Approximate values: calculated results with some random noise added.

In the approximate r2SCAN with HSE06 band edges description of a Tl contact to 4H-SiC (000-1) (remark: this method failed its lab check), the n-type barrier height is 1.9 eV.
When monolayer GaTe on Ti2CCl2 (remark: this method failed a lab check: a barrier's change between two contacts, against spectra) is treated with approximate r2SCAN+rVV10 with HSE06 band edges, the n-type barrier height is about 0.9 eV.
With the approximate r2SCAN with HSE06 band edges functional, the n-type barrier height for an IrSi contact to N-terminated diamond (111) (remark: this method failed its lab check) works out to about 1.13 eV.
Checked the approximate r2SCAN+rVV10 with HSE06 band edges n-type barrier height for a P6_3/mcm Zr5Si3 (0001) contact on P-3m1 SnSe2 (0001) (remark: this method failed a lab check: a barrier's change between two metals on one substrate) and got about -0.12 eV.
